These calculated values have been blurred a little, so none is exact.

Estimated binding energy (positive if they attract) (F_O(+1) + v_N(+1) → F_O–v_N(+2)) for a F-on-O substitution complexed with a N vacancy defect (F_{O}–Vac_{N}) in sinoite (Si2N2O) (remark: F_O–v_N can rearrange into a lower defect; v_N can rearrange into a lower defect) (approximate PBE0): about -0.40 eV.
The value we adopt for the approximate PBE0 binding energy (positive if they attract) (La_Al(0) + La_Al(+1) → La_Al–La_Al(+1)) of a La-on-Al substitution complexed with a La-on-Al substitution (La_{Al}–La_{Al}) in α-Al2O3 is 0.5 eV.
The table lists the approximate DFT-HSE06 binding energy (positive if they attract) (Fermi level at the host's own trapped hole's level) for a F-on-O substitution complexed with a Sn-on-Ga substitution (F_{O}–Sn_{Ga}) in β-Ga2O3 as about -1.13 eV.
The binding energy (positive if they attract) (Zr_Si(0) + v_Si(-4) → Zr_Si–v_Si(-4)) that approximate DFT-r2SCAN assigns to a Zr-on-Si substitution complexed with a Si vacancy defect (Zr_{Si}–Vac_{Si}) in alpha-quartz SiO2 (P3_221, No. 154) (remark: Zr_Si–v_Si(-4) can rearrange into a lower defect; Zr_Si–v_Si(-4) has rearranged away from the named sites; Zr_Si–v_Si(-4) may not be converged; Zr_Si–v_Si can rearrange into a lower defect; v_Si(-4) may not be converged) is 1.4 eV.
In this work, the binding energy (positive if they attract) (N_O(0) + v_Ga(0) → N_O–v_Ga(0)) for a N-on-O substitution complexed with a Ga vacancy defect (N_{O}–Vac_{Ga}) in InGaZnO4 (P2/m, No. 10, an ordered alloy) (remark: the host may rearrange around N_O–v_Ga(0); the host may rearrange around v_Ga(0); v_Ga can rearrange into a lower defect) at the approximate DFT-HSE06 level is about 3.4 eV.
For S on O's site next to Zr on Ga's site in β-Ga2O3 (C2/m), approximate DFT-r2SCAN gives the binding energy (positive if they attract) (S_O(+2) + Zr_Ga(+1) → S_O–Zr_Ga(+3)) as -0.76 eV.
According to approximate PBE0, the binding energy (positive if they attract) (Ti_Hf(-2) + Y_Hf(-1) → Ti_Hf–Y_Hf(-3)) for a Ti-on-Hf substitution complexed with an Y-on-Hf substitution (Ti_{Hf}–Y_{Hf}) in m-HfO2 equals about -0.3 eV.
The approximate DFT-HSE06 number for the binding energy (positive if they attract) (Cl_O(0) + F_O(+1) → Cl_O–F_O(+1)) of Cl on O's site next to F on O's site in monoclinic ZrO2 (P21/c) is about 0.1 eV.
Applied to a N-on-O substitution complexed with a Zn vacancy defect (N_{O}–Vac_{Zn}) in InGaZnO4 (P2/m, No. 10, an ordered alloy) (remark: N_O–v_Zn(+2) can rearrange into a lower defect; the host may rearrange around N_O–v_Zn(+2); N_O–v_Zn can rearrange into a lower defect; N_O(+4) may not be converged), approximate DFT-r2SCAN gives the binding energy (positive if they attract) (N_O(+4) + v_Zn(-2) → N_O–v_Zn(+2)) as 4.7 eV.
